A fitted model's guesses:

When a film of largely disordered Ca3Mo on a-HfSiO4, with 2 O/nm² at the interface is calculated with ML-DFT-r2SCAN (remark: a learned potential made the glass; this method failed a lab check), the gate electrode EWF is 3.67 eV.
We ran ML-DFT-r2SCAN on crystalline ReC on amorphous Al2O3 (remark: a learned potential made the glass; this method failed a lab check) and found that its gate electrode EWF is 4.35 eV.
When a film of largely disordered Hf3Ca on a-Al2O3 is calculated with ML-DFT-r2SCAN (remark: a learned potential made the glass; this method failed a lab check), the gate electrode EWF is 3.32 eV.
When a film of crystalline Tc3Mo on a-HfSiO4, with 2 O/nm² at the interface is calculated with ML-DFT-r2SCAN (remark: a learned potential made the glass; this method failed a lab check), the gate electrode EWF is 4.59 eV.